# Surrogate-model predictions for materials that may not exist

ML-r2SCAN run on AgSr₅La₆ in Cmmm finished: wavelength of the reflectance dip = 499 nm